Estimated by a model fitted to DFT

Fd-3m silicon(111)/Fm-3m sodium telluride (111) by ML-predicted r2SCAN+rVV10 => work of separation (WoS) 0.64 J m-2
R-3m PtCoO2(01-12)/Pm-3m YMg(111) by ML-predicted r2SCAN+rVV10 => work of separation (WoS) 2.99 J m-2
P6_3/mmc vanadium phosphide (10-10)/I-4 zinc aluminum telluride (100) by ML-predicted r2SCAN+rVV10 (remark: this method failed a lab check: work of separation) => work of separation (WoS) 0.69 J m-2
ruthenium(0001)/tantalum pentoxide (110) (B-type pentoxide type) by ML-predicted r2SCAN+rVV10 (remark: this method failed a lab check: a work of adhesion's change between two substrates) => interfacial cleavage energy 1.48 J m-2
Pnma Cr3C(011)/Pnma palladium monosilicide (101) by ML-predicted r2SCAN+rVV10 => work of separation (WoS) 3.5 J m-2
CuAu(101)/ditungsten boride (101) (CuAl2 type) by ML-predicted r2SCAN+rVV10 (remark: this method has passed no lab check, and failed one on pairs that react) => interfacial cleavage energy 3.55 J m-2
Fddd SrN6(113)/P3_121 selenium(10-10) by ML-predicted r2SCAN+rVV10 => work of separation (WoS) 0.22 J m-2
Fm-3m lead(111)/Pm-3m YPt3(100) by ML-predicted r2SCAN+rVV10 => work of separation (WoS) 2.9 J m-2
Pnnm OsP2(010) on Fm-3m NaBr(100) by ML-predicted r2SCAN+rVV10 => work of separation (WoS) 0.27 J m-2
Ccce AuSn4(001)/P-3m1 calcium iodide (0001) by ML-predicted r2SCAN+rVV10 (remark: this method failed a lab check: work of separation) => work of separation (WoS) 0.2 J m-2
Cmcm Hf3AlN(001)/F-43m boron arsenide (110) by ML-predicted r2SCAN+rVV10 (remark: this method failed a lab check: work of separation) => work of separation (WoS) 2.36 J m-2
Fddd silver sulfate (011)/Pm-3m potassium magnesium fluoride (100) by ML-predicted r2SCAN+rVV10 => work of separation (WoS) 0.7 J m-2
Pmmn Cu3Al(001)/Fm-3m germanium telluride (111) by ML-predicted r2SCAN+rVV10 (remark: this method failed a lab check: work of separation) => work of separation (WoS) 1.18 J m-2
Cmcm ZrSi(010) on P4/mcc TaTe4(110) by ML-predicted r2SCAN+rVV10 => work of separation (WoS) 0.79 J m-2
F-43m gallium arsenide (110)/Pa-3 SrN2O6(110) by ML-predicted r2SCAN+rVV10 => work of separation (WoS) 0.3 J m-2
Pm-3m YbHg(111)/Fd-3m LaRh2(111) by ML-predicted r2SCAN+rVV10 => work of separation (WoS) 2.47 J m-2
P-3m1 Sb2Te(0001)/P6_3/mmc Ta4AlC3(0001) by ML-predicted r2SCAN+rVV10 => work of separation (WoS) 1.83 J m-2
I4/mmm titanium trialuminide (101)/P-3m1 dititanium oxide (10-10) by ML-predicted r2SCAN+rVV10 => work of separation (WoS) 3.86 J m-2
Pm-3m FeNi3(111)/Pnma dicalcium germanide (100) by ML-predicted r2SCAN+rVV10 (remark: this method failed a lab check: work of separation) => work of separation (WoS) 1.63 J m-2
P6_3/mmc AlTi4N3(0001)/P6_3/mmc Ta3AlC2(0001) by ML-predicted r2SCAN+rVV10 => work of separation (WoS) 5.85 J m-2
P2/c scandium niobate (010)/P4/nmm Ba2OTe(001) by ML-predicted r2SCAN+rVV10 => work of separation (WoS) 0.93 J m-2
I-42d copper aluminum disulfide (110)/F-43m indium arsenide (110) by ML-predicted r2SCAN+rVV10 => work of separation (WoS) 0.49 J m-2
calcium(111)/yttrium orthosilicate (001) (X2 oxyorthosilicate type) by ML-predicted r2SCAN+rVV10 (remark: this method failed a lab check: a work of adhesion's change between two substrates) => interfacial cleavage energy 1.12 J m-2
P4/mbm RbAlF4(111) on I4/mmm Ca2ZnN2(001) by ML-predicted r2SCAN+rVV10 => work of separation (WoS) 0.7 J m-2
C2/m Hf2Te(001) on Fm-3m ScSb(100) by ML-predicted r2SCAN+rVV10 => work of separation (WoS) 0.91 J m-2
Pm-3m PrCd(110)/Cmcm scandium digermanide (010) by ML-predicted r2SCAN+rVV10 => work of separation (WoS) 2.34 J m-2
I4/mcm TlInTe2(110) on I-42d CuGaSe2(101) by ML-predicted r2SCAN+rVV10 => work of separation (WoS) 0.42 J m-2
I4/mmm hafnium dihydride (101)/P4_2/mnm iron(II) fluoride (101) by ML-predicted r2SCAN+rVV10 (remark: this method failed a lab check: work of separation) => work of separation (WoS) 1.74 J m-2
beryllium(0001)/BaO-ended barium titanate (001) (cubic perovskite type) by ML-predicted r2SCAN+rVV10 (remark: this method failed a lab check: a work of adhesion's change between two substrates) => interfacial cleavage energy 0.82 J m-2
Pm-3m ZrRu(100) on F-43m CdS(110) by ML-predicted r2SCAN+rVV10 (remark: this method failed a lab check: work of separation) => work of separation (WoS) 2.46 J m-2
P-31c Ti3O(0001)/R-3m Bi2GeTe4(0001) by ML-predicted r2SCAN+rVV10 (remark: this method failed a lab check: work of separation) => work of separation (WoS) 1.9 J m-2
Cmcm barium zinc oxysulfide (110)/Pm-3m potassium zinc fluoride (100) by ML-predicted r2SCAN+rVV10 => work of separation (WoS) 1.13 J m-2